{"formula": "Zn3P2O8", "sg": "P-4n2", "case": "at 300 K", "xc": "ML-r2SCAN", "lattice thermal conductivity without isotope scattering [W/m·K]": 2.83}
{"formula": "bcc Cr", "case": "dilute V impurity", "xc": "ML-r2SCAN", "ΔH_sol (elemental solute reference) [eV]": 0.17}
{"formula": "ZrO₂ covered by AuBa", "xc": "ML-r2SCAN", "remark": "a learned potential made the glass", "W_sep (unrelaxed) [J m⁻²]": 2.09}
{"formula": "LiZr₂Zn₃", "sg": "#166", "xc": "ML-r2SCAN", "predicted band gap Eg [eV]": 0.00}
{"formula": "YBiSn₂O₇(001) surface", "sg": "#74", "case": "from the bulk band edges", "xc": "ML-HSE06", "ionization potential [eV]": 6.24}
{"formula": "Y₅HfTe₄PbS(310) surface", "sg": "#87", "xc": "ML-r2SCAN", "work function Φ [eV]": 3.17}
{"formula": "Cs₂LiF₃", "sg": "#12", "xc": "ML-r2SCAN", "modulus of rigidity (G) [GPa]": 9.8}
{"formula": "Al₀.₄₉Si₀.₃₉Mg₀.₁₂O₁.₆₃₅ glass", "xc": "ML-r2SCAN", "remark": "a learned potential made the glass", "formation energy E_f [eV atom⁻¹]": -3.01}